Estimates, from a fitted model

# ML-estimated E_g [eV]; ML-estimated thermal conductivity [W/(m K)]; ML-estimated modulus of compression [GPa]
Si1.95Ge0.05H2S3, 4.18 3.2 11.3
ZnSiAs1.75P0.25, 1.79 8 78
RbBaLu7Al4Se18, 2.17 0.9 43.5
Ba2ZnSi3 (Fddd), 0.45 1.6 49.6
Ag2InAlSe4, 1.88 0.60 50.1
Co2Sn3Se3, 0.35 4.3 90
ZnBr2O6, 4.87 1.7 20.8
Y2Se3, 2.22 2.6 55
Na0.4Ag0.6AlO2, 3.61 5.3 142
KFe0.9Cr0.1Te2 (#166), 0.53 1.3 19.0
TiCo0.9Ni0.1Sb (#216), 0.78 13 138
Pr1.8Nd0.2O3, 4.30 2.0 135
LiSi5BO12, 8.29 3.2 87
C0.7N0.3, 3.33 31 25.1
Sr2Cu0.98Mg0.02WO6, 2.40 2.6 142
Na0.35Ag0.15GePb1.75S4, 2.03 0.56 32.3
NaInZnTe3, 1.66 0.74 23.9
Ba4H2Se4O13, 4.73 1.3 39.1
VNb6P3O25, 3.15 2.5 89
K2.92Li0.08TmV2O8, 3.61 2.1 49.6
Tl2Hf(AsO3)2, 3.08 1.2 43.1
SrZnGeTe4, 0.91 0.8 27.6
HfBr3, 1.08 6.2 17.1
Ba0.6Sr0.4TeO3, 3.59 1.3 39.2